{"formula": "Gd3OAsS2", "sg": "C2/m", "case": "(As_O + O_As) defect complex, charge: 0", "xc": "ML-r2SCAN", "energy to exchange two nearby atoms [eV]": 3.5}
{"formula": "magnesium beryllium aluminum telluride (Mg4Be8Al6Te21)", "sg": "P3", "case": "(Mg_Al + Al_Mg) defect complex, charge: 0", "xc": "ML-r2SCAN+rVV10", "energy to exchange two nearby atoms [eV]": 0.4}
{"formula": "AuSbOS", "sg": "P2_1", "case": "(S_Au + Au_S) defect complex, charge: 0", "xc": "ML-r2SCAN", "energy to exchange two nearby atoms [eV]": 1.8}
{"formula": "Ba-In-Al compound BaIn2Al", "sg": "Cmcm", "case": "(In_Ba + Ba_In) defect complex, charge: 0", "xc": "ML-r2SCAN", "energy to exchange two nearby atoms [eV]": 2.2}
{"formula": "SrZrGeO5", "sg": "P2_1/c", "case": "(Ge_Zr + Zr_Ge) defect complex, charge: 0", "xc": "ML-r2SCAN", "energy to exchange two nearby atoms [eV]": 1.7}
{"formula": "silver niobium selenide (AgNb2Se4)", "sg": "Cmcm", "case": "(Nb_Ag + Ag_Nb) defect complex, charge: 0", "xc": "ML-r2SCAN", "energy to exchange two nearby atoms [eV]": 2.7}
{"formula": "SnGa", "sg": "Fmmm", "case": "Ga and Sn on each other's sites, charge: 0", "xc": "ML-r2SCAN", "energy to exchange two nearby atoms [eV]": 0.3}
{"formula": "Ba2ThO4", "sg": "Pbca", "case": "Ba–Th exchange defect, charge: 0", "xc": "ML-r2SCAN", "energy to exchange two nearby atoms [eV]": 2.0}
{"formula": "titanium hafnium nitride (Ti4Hf3N)", "sg": "R-3m", "case": "(Hf_N + N_Hf) defect complex, charge: 0", "xc": "ML-r2SCAN", "energy to exchange two nearby atoms [eV]": 4.5}
{"formula": "Ga-Co-Cu-Ag compound GaCo6Cu3Ag2", "sg": "R-3m", "case": "(Ag_Co + Co_Ag) defect complex, charge: 0", "xc": "ML-r2SCAN", "energy to exchange two nearby atoms [eV]": 0.0}
{"formula": "Cr-Fe compound CrFe3", "sg": "P6_3/mmc", "case": "(Fe_Cr + Cr_Fe) defect complex, charge: 0", "xc": "ML-r2SCAN", "energy to exchange two nearby atoms [eV]": -0.1}
{"formula": "Fe-Ga compound FeGa4", "sg": "P4/mmm", "case": "(Fe_Ga + Ga_Fe) defect complex, charge: 0", "xc": "ML-r2SCAN", "energy to exchange two nearby atoms [eV]": 1.4}
{"formula": "cadmium lithium oxide (CdLi2O4)", "sg": "I4_1/a", "case": "(Cd_Li + Li_Cd) defect complex, charge: 0", "xc": "ML-r2SCAN", "energy to exchange two nearby atoms [eV]": 0.8}
{"formula": "La2(CN2)3", "sg": "R-3c", "case": "(C_N + N_C) defect complex, charge: 0", "xc": "ML-r2SCAN", "energy to exchange two nearby atoms [eV]": 2.6}
{"formula": "V3Mg", "sg": "Pm-3n", "case": "Mg and V on each other's sites, charge: 0", "xc": "ML-r2SCAN", "energy to exchange two nearby atoms [eV]": 0.6}
{"formula": "Mn-Pd-Pt compound MnPd3Pt3", "sg": "R-3", "case": "(Pt_Pd + Pd_Pt) defect complex, charge: 0", "xc": "ML-r2SCAN", "energy to exchange two nearby atoms [eV]": 0.1}